K8Ce3Y3V2O16 in Pmmm by ML-r2SCAN+U (remark: without LO-TO splitting) → top zone-centre optical mode 623 cm⁻¹
Cmce Ga(100) on Pm-3m CoAl(110) by ML-r2SCAN+rVV10 (remark: this method failed a lab check) → work of separation 2.69 J/m²
CuPdSbSe3 in P212121, neutral Se vacancy, Se-rich by ML-HSE06 → formation energy 1.89 eV
BaSr2O3 in Immm, cesium-for-barium substitution by ML-DD-RSH-CAM (remark: further charges may be stable) → donor level (0/+1) above E_v 0.93 eV